At the ML-DFT (r2SCAN) level, In2Ni3Pd3 (Pmmm, no. 47) shows a highest plasma frequency of 4.3 eV.
At the ML-DFT (r2SCAN) level, CoP2ScW4 (Pm, no. 6) shows a highest plasma frequency of 2.7 eV.
According to ML-r2SCAN+rVV10, Sc8P5Te (P-6m2) has a highest plasma frequency of 2.5 eV.
According to ML-DFT (r2SCAN), Cu3InY2 (P4/mmm, no. 123) has a highest plasma frequency of 4.8 eV.
According to ML-DFT (r2SCAN), Zr5Ti5As3P2 (Pnma) has a highest plasma frequency of 2.4 eV.
At the ML-DFT (r2SCAN) level, CuMg2Ni (P4/mmm, no. 123) shows a highest plasma frequency of 6.8 eV.
According to ML-DFT (r2SCAN), In9Sb4Sc11 (Cmmm, no. 65) has a highest plasma frequency of 2.9 eV.
At the ML-DFT (r2SCAN) level, Au4Ga3Mn2 (C2/m, no. 12) shows a highest plasma frequency of 5.5 eV.
At the ML-DFT (r2SCAN) level, C6Ga3Mn4Si3V8 (C2/c, no. 15) shows a highest plasma frequency of 2.3 eV.
At the ML-DFT (r2SCAN) level, AlHg2Ti2 (P4/mbm, no. 127) shows a highest plasma frequency of 3.1 eV.
According to ML-DFT (r2SCAN), Ag9HfZn2 (P4/mmm, no. 123) has a highest plasma frequency of 5.5 eV.
According to ML-DFT (r2SCAN), Al3Ga4Ir2Mn4Ti6 (Cm, no. 8) has a highest plasma frequency of 1.8 eV.
According to ML-DFT (r2SCAN), B2Ir2RhY (Cmmm, no. 65) has a highest plasma frequency of 6.2 eV.
At the ML-DFT (r2SCAN) level, Hf3Si3Th2 (Cmcm, no. 63) shows a highest plasma frequency of 3.0 eV.
At the ML-DFT (r2SCAN) level, Au3La2MgZn4 (P-4m2, no. 115) shows a highest plasma frequency of 5.4 eV.
At the ML-DFT (r2SCAN) level, AuMgSbSi2 (I-4m2, no. 119) shows a highest plasma frequency of 3.1 eV.
According to ML-DFT (r2SCAN), Mg5Pb4 (P63/mcm, no. 193) has a highest plasma frequency of 5.3 eV.
According to ML-r2SCAN+rVV10, Ba6LaY2Au6 (R-3) has a highest plasma frequency of 1.9 eV.
At the ML-r2SCAN+rVV10 level, MoSi2Th (Pnma, no. 62) shows a highest plasma frequency of 2.5 eV.
At the ML-DFT (r2SCAN) level, GeLa2Rh4Sb3 (P-4m2, no. 115) shows a highest plasma frequency of 4.2 eV.
According to ML-DFT (r2SCAN), Au3CaMg (Cmcm, no. 63) has a highest plasma frequency of 5.6 eV.
According to ML-DFT (r2SCAN), Pt7PbSi2 (I4/mmm) has a highest plasma frequency of 4.5 eV.
At the ML-DFT (r2SCAN) level, IrNi4Rh4 (I4/mmm, no. 139) shows a highest plasma frequency of 5.3 eV.
At the ML-DFT (r2SCAN) level, CrMgPt2 (I4/mmm, no. 139) shows a highest plasma frequency of 3.8 eV.